| Crystal | Symmetry | System | Theory | Work function Φ [eV] |
|---|---|---|---|---|
| Ta4SbFe | #124 | (100) surface plane | ML-PBEsol | 4.25 |